Predictions of a model fitted to DFT for real and hypothetical materials:

Calculations on tetragonal Zn3W(213) surface (space group I4/mmm) with ML-DFT (r2SCAN) yield a work function of 4.40 eV.
With ML-r2SCAN with HSE06 band edges, we obtain for a film of PtTe on CdS (10-10) (remark: this method failed a lab check) an electron barrier of 0.64 eV.
Calculations on Si9Te4N6 (space group P21) with ML-r2SCANh yield a formation energy of -0.72 eV/atom.
With ML-DFT (r2SCAN), we obtain for triclinic Cu7Ga6BTe5S9 (space group P-1) an electronic permittivity of 9.0.
With ML-DFT (r2SCAN), we obtain for tetragonal Ga3SiPt6Rh2 (space group I4/mmm) a plasma frequency of 3.85 eV.
Calculations on a-Si15.6Hf11.7Nb5.2O67.5 with ML-r2SCAN+rVV10 (remark: a learned potential made the glass) yield a density of 4.83 g/cm³.
With ML-r2SCAN+rVV10, we obtain for a-Ge17.2Si11Y6.2O65.6 (remark: a learned potential made the glass) a density of 3.69 g/cm³.
With ML-DFT (r2SCAN), we obtain for tetragonal Au3Pd4Ni (space group I4/mmm) a predicted band gap of 0.00 eV.
Calculations on tetragonal Y3Hf4Fe30GePt6(112) surface (space group P4/mmm) with ML-RPBE yield an adsorption energy of S by RPBE of -2.65 eV.
Calculations on amorphous Al45Si37Mg18 oxide with ML-hybrid DFT (HSE06) (remark: a learned potential made the glass) yield a predicted gap with tail states of 5.39 eV.
With ML-hybrid DFT (HSE06), we obtain for the v_As defect in triclinic AlCs3As2 (space group P-1) (remark: further charges may be stable) a transition level above valence band (+1/0) of 1.07 eV.
Calculations on orthorhombic Y4Te3S (space group Cmmm) with ML-r2SCAN+rVV10 yield a formation energy of -1.74 eV/atom.